Estimates for ideal, clean interfaces

[estimated r2SCAN+rVV10] film of Ti2GaC(0001) on CuS(0001): work per unit area to separate the interface into two free surfaces = 4.9 J m-2
[estimated r2SCAN+rVV10] film of Ti3O(0001) on α-W(111): work per unit area to separate the interface into two free surfaces = 5.2 J m-2
[estimated r2SCAN+rVV10] Fm-3m CoSi2(110) on Pm-3m LaAlO3(110) (remark: this method failed a lab check: work of separation): work per unit area to separate the interface into two free surfaces = 1.8 J m-2
[estimated r2SCAN+rVV10] film of Mo3Ge(110) on ScSi(010): work per unit area to separate the interface into two free surfaces = 3.7 J m-2
[estimated r2SCAN+rVV10] film of Bi3Se4(0001) on Pm(0001): work per unit area to separate the interface into two free surfaces = 2.7 J m-2
[estimated r2SCAN+rVV10] film of TaRu(101) on MgCl2(0001) (remark: this method failed a lab check: work of separation): work per unit area to separate the interface into two free surfaces = 0.3 J m-2
[estimated r2SCAN+rVV10] film of SnO2(100) on Na2PtO2(010): work per unit area to separate the interface into two free surfaces = 1.1 J m-2
[estimated r2SCAN+rVV10] film of FeSn(0001) on Mo(110): work per unit area to separate the interface into two free surfaces = 4.5 J m-2
[estimated r2SCAN+rVV10] Cu(111) on Al-ended Ti3AlC2(0001) (312 MAX structure) (remark: this method has passed no lab check, and failed one on pairs that react): reversible work per unit area to separate the interface into two free surfaces = 3.2 J m-2
[estimated r2SCAN+rVV10] film of Pt(100) on Zr5Si3(0001): work per unit area to separate the interface into two free surfaces = 5.8 J m-2
[estimated r2SCAN+rVV10] I4/mcm Hf2Ge(211) on Fm-3m PbS(111) (remark: this method failed a lab check: work of separation): work per unit area to separate the interface into two free surfaces = 1.5 J m-2
[estimated r2SCAN+rVV10] film of HfSi2(010) on TmAu(100): work per unit area to separate the interface into two free surfaces = 3.7 J m-2
[estimated r2SCAN+rVV10] film of SrPd2(100) on PbClF(001) (remark: this method failed a lab check: work of separation): work per unit area to separate the interface into two free surfaces = 1.1 J m-2
[estimated r2SCAN+rVV10] film of W2C(010) on Ni(111): work per unit area to separate the interface into two free surfaces = 4.6 J m-2
[estimated r2SCAN+rVV10] P63/mmc Hf(0001) on I4/mcm TiSb2(112): work per unit area to separate the interface into two free surfaces = 3.3 J m-2
[estimated r2SCAN+rVV10] film of Mo3Ga(100) on HfH2(112): work per unit area to separate the interface into two free surfaces = 4.2 J m-2
[estimated r2SCAN+rVV10] film of SnSb2Te4(0001) on Cd2GeAs4(100): work per unit area to separate the interface into two free surfaces = 0.4 J m-2
[estimated r2SCAN+rVV10] film of GdSb(100) on LuNbO4(110) (remark: this method failed a lab check: work of separation): work per unit area to separate the interface into two free surfaces = 1.2 J m-2
[estimated r2SCAN+rVV10] Pm-3m MgAg(100) on Pm-3m HoTl(110): work per unit area to separate the interface into two free surfaces = 1.9 J m-2
[estimated r2SCAN+rVV10] C2/c NdB3O6(10-1) on Pnma PrScO3(101): work per unit area to separate the interface into two free surfaces = 1.6 J m-2
[estimated r2SCAN+rVV10] F-43m GaN(100) on Fm-3m BaSe(100): work per unit area to separate the interface into two free surfaces = 2 J m-2
[estimated r2SCAN+rVV10] Zr-terminated CaZrO3(010)/Ca(001) interface (remark: this method failed a lab check: a work of adhesion's change between two substrates): reversible work per unit area to separate the interface into two free surfaces = 1.2 J m-2
[estimated r2SCAN+rVV10] CaTiO3(100)/Sc(0001) interface (remark: this method failed a lab check: a work of adhesion's change between two substrates): reversible work per unit area to separate the interface into two free surfaces = 2.7 J m-2
[estimated r2SCAN+rVV10] P63/mmc Dy(0001) on Pbcn W2C(101): work per unit area to separate the interface into two free surfaces = 4.3 J m-2